| compound | theory | remark | interfacial work of adhesion (bounded above by 2γ of the metal) [J m⁻²] |
|---|---|---|---|
| In(101) on TiAl-ended Ti3AlC(111) (antiperovskite structure) | ML-r2SCAN+rVV10 | this method failed a lab check | 1.02 |
| Sn(100) on a fluorite-type PbF2(111) substrate | ML-r2SCAN+rVV10 | this method failed a lab check | 0.377 |